{"formula": "V2RhZn5", "sg": "#38", "xc": "ML-r2SCAN", "interband imaginary permittivity ε″ at 3 eV": 16}
{"formula": "LaAlGe", "sg": "#194", "xc": "ML-r2SCAN", "interband imaginary permittivity ε″ at 3 eV": 14}
{"formula": "Ba2In4Ga3Ge", "sg": "#115", "xc": "ML-r2SCAN", "interband imaginary permittivity ε″ at 3 eV": 16}
{"formula": "LaZnBa6", "sg": "#123", "xc": "ML-r2SCAN", "interband imaginary permittivity ε″ at 3 eV": 4.6}
{"formula": "TaRh2Mn", "sg": "#123", "xc": "ML-r2SCAN", "interband imaginary permittivity ε″ at 3 eV": 24}
{"formula": "Sc4PdMg", "sg": "#216", "xc": "ML-r2SCAN", "interband imaginary permittivity ε″ at 3 eV": 8}
{"formula": "YPdRhIn", "sg": "#215", "xc": "ML-r2SCAN", "interband imaginary permittivity ε″ at 3 eV": 9}
{"formula": "Ba2SnPb4", "sg": "#139", "xc": "ML-r2SCAN+rVV10", "interband imaginary permittivity ε″ at 3 eV": 8}
{"formula": "NbFe3Ni4", "sg": "#139", "xc": "ML-r2SCAN", "interband imaginary permittivity ε″ at 3 eV": 21}
{"formula": "PdPtScIr", "sg": "#216", "xc": "ML-r2SCAN", "interband imaginary permittivity ε″ at 3 eV": 14}
{"formula": "HfZr2Ta2Ge2B", "sg": "I4mm", "xc": "ML-r2SCAN", "interband imaginary permittivity ε″ at 3 eV": 15}
{"formula": "SrAu2Al2", "sg": "#129", "xc": "ML-r2SCAN", "interband imaginary permittivity ε″ at 3 eV": 5.2}